A fitted model's guesses for possibly hypothetical materials (not simulated directly)

Calculations on a LaAlO3/KNbO3 heterostructure, strained to Ba0.5Sr0.5Sn0.25Ge0.75O3 (001) with an ML model of a dielectric-dependent hybrid+SOC (remark: this method failed a lab check) yield a hole barrier from LaAlO3 into KNbO3 of 0.07 eV.

Calculations on a β-Ga1.75In0.25O3/β-In2O3 heterostructure, strained to β-AlGaO3 (010) with an ML model of a dielectric-dependent hybrid+SOC (remark: this method failed a lab check) yield a hole barrier from β-In0.25Ga1.75O3 into β-In2O3 of -0.22 eV.

With an ML model of a dielectric-dependent hybrid+SOC, we obtain for a β-AlGaO3/β-Ga1.75In0.25O3 heterostructure, strained to β-AlIn0.25Ga0.75O3 (001) (remark: this method failed a lab check) a hole barrier from β-AlGaO3 into β-In0.25Ga1.75O3 of -0.13 eV.

Calculations on a β-Ga1.75Al0.25O3/β-Al0.25In0.5Ga1.25O3 heterostructure, strained to β-Al0.5In0.25Ga1.25O3 (010) with an ML model of a dielectric-dependent hybrid+SOC (remark: this method failed a lab check) yield a hole barrier from β-Al0.25Ga1.75O3 into β-Al0.25In0.5Ga1.25O3 of -0.10 eV.

Calculations on a KNb0.5Ta0.5O3/PbTiO3 heterostructure, strained to CaTiO3 (001) with an ML model of a dielectric-dependent hybrid+SOC (remark: this method failed a lab check) yield a hole barrier from KTa0.5Nb0.5O3 into PbTiO3 of -1.46 eV.

With an ML model of a dielectric-dependent hybrid+SOC, we obtain for a KNbO3/BaTi0.5Zr0.5O3 heterostructure, strained to KNbO3 (001) (remark: this method failed a lab check) a hole barrier from KNbO3 into BaZr0.5Ti0.5O3 of 0.11 eV.

Calculations on β-Al0.5In0.5GaO3/β-Al0.5In0.25Ga1.25O3 on β-AlIn0.5Ga0.5O3(010) with an ML model of a dielectric-dependent hybrid+SOC (remark: this method failed a lab check) yield a hole barrier from β-Al0.5In0.5GaO3 into β-Al0.5In0.25Ga1.25O3 of 0.09 eV.

With an ML model of a dielectric-dependent hybrid+SOC, we obtain for a BiSc0.25Al0.75O3/AgSbO3 heterostructure, strained to SrTiO3 (001) (remark: this method failed a lab check) a hole barrier from BiAl0.75Sc0.25O3 into AgSbO3 of 0.08 eV.

Calculations on an Ag0.5K0.5TaO3/KNbO3 heterostructure, strained to KTaO3 (001) with an ML model of a dielectric-dependent hybrid+SOC (remark: this method failed a lab check) yield a hole barrier from K0.5Ag0.5TaO3 into KNbO3 of 0.07 eV.

With an ML model of a dielectric-dependent hybrid+SOC, we obtain for Sr0.5Pb0.5HfO3/Ba0.5Sr0.5TiO3 on SrSnO3(001) (remark: this method failed a lab check) a hole barrier from Sr0.5Pb0.5HfO3 into Ba0.5Sr0.5TiO3 of 0.48 eV.

Calculations on a KTaO3/Sr0.5Ba0.5TiO3 heterostructure, strained to CaZr0.25Hf0.75O3 (001) with an ML model of a dielectric-dependent hybrid+SOC (remark: this method failed a lab check) yield a hole barrier from KTaO3 into Ba0.5Sr0.5TiO3 of -0.38 eV.

With an ML model of a dielectric-dependent hybrid+SOC, we obtain for a β-Ga0.75Al1.25O3/β-Ga1.5Al0.5O3 heterostructure, strained to β-Ga2O3 (001) (remark: this method failed a lab check) a hole barrier from β-Al1.25Ga0.75O3 into β-Al0.5Ga1.5O3 of -0.20 eV.